Properties predicted by machine learning for known or invented materials (not first-principles results):

ML-DFT (r2SCAN) predicts that the (010) surface of Fe4Cu13Ni26Ru2 in C2/m has an E_vac − EF of 4.7 eV.
ML-DFT (r2SCAN) predicts that the (100) surface of ZrPdAuGa in F-43m has an E_vac − EF of 4.5 eV.
ML-DFT (r2SCAN) predicts that Ga6YMg(2 1 1) surface in P4/mmm has an E_vac − EF of 4.0 eV.
ML-DFT (r2SCAN) gives La2YSbRhAu17(10-11) surface in P-3m1 an E_vac − EF of 4.5 eV.